Estimates, from a fitted model

For each compound: ML-estimated band gap [eV]; ML-estimated atomic volume [Å³]; ML-estimated bulk modulus [GPa]; ML-estimated thermal conductivity λ [W/(m K)]
AgCd2DyS4, 2.04 22.8 61 1.12
Nb2Sn2S7, 1.02 21.6 42.8 1.25
BaGdCu0.5Au0.5Se3, 1.84 26.1 51 0.81
Ca0.8Ba0.2S, 4.08 25.1 58 4.93
Ho0.02Sc1.98O3, 6.03 11.92 188 12.8
Hg0.5In2.25Li0.175Ag0.075Te4, 0.85 34.3 26.7 0.78
Al0.52Ga0.48N, 4.59 10.91 207 46.5
AlP0.27Sb0.73, 1.64 26.4 65 14.1
LiInAs2O7, 4.53 12.43 83 4.17
KRb2EuCl6, 3.00 33.8 17.7 1.13
CaPd(TaO3)4, 2.55 12.21 182 2.52
SnS1.2O0.8, 2.34 19.00 47.1 5.5
Na4Zr5O12, 5.02 13.08 117 3.55
Sr2HgTeO6, 3.03 14.04 126 1.73
Tl0.8In0.93Sn0.07Se2, 1.70 28.3 24.4 0.475
CuGa0.34In0.66Se2, 1.18 23.4 60 3.30
CdCsDyS3, 3.20 28.1 30.0 1.08
TiFeTe (No. 62), 0.83 17.09 115 10.7
CsBaDyS3, 3.49 30.3 41.3 1.32
Cs2CrF5.85Cl0.15, 2.48 20.6 14.9 0.99
O11SmV3Zn2, 2.62 13.31 86 2.00
Ba4LiAl5S12, 4.08 24.6 36.8 0.95
RbHoSe4, 1.72 28.4 35.4 1.03
Ca2ZnAs2, 1.49 23.9 53 2.11